formula	symmetry	case	functional	remark	result
AgMg2BTe4	No. 121	cobalt dopant on a boron site (Co_B)	an ML model of the study of a defect (r²SCAN+rVV10, against HSE06's band edges)	further charges may be stable	defect formation enthalpy at mid-gap EF under the growth conditions most favourable to the defect 0.89 eV
BiAl3Se4	Cc	Al on the Bi site, at the defect's most favorable μ limit	ML-r²SCAN+rVV10 with HSE06 band edges	further charges may be stable	defect formation energy with EF halfway between the VBM and CBM 1.31 eV
MgZn2Te3	No. 9	gallium dopant on a zinc site (Ga_Zn), defect formation energy minimized over growth conditions	ML-r²SCAN+rVV10 with HSE06 band edges	further charges may be stable	defect formation energy with EF halfway between the VBM and CBM 0.42 eV
Dy7YTe4Se8	No. 47	phosphorus dopant on a selenium site (P_Se), defect formation energy minimized over growth conditions	ML-r²SCAN+rVV10 with HSE06 band edges	further charges may be stable	defect formation energy with EF halfway between the VBM and CBM 0.85 eV